Machine-learning estimates for materials that may not exist:

Calculations on Fd-3m LuIr2(100) on P-3m1 SrMg2Sb2(0001) with ML-r²SCAN+rVV10 with HSE06 band edges (remark: this method failed a lab check) yield a ΦBn of 0.6 eV.
With ML-HSE, we obtain for CaCdSe2 (space group #31) an estimated energy band gap of 2.4 eV.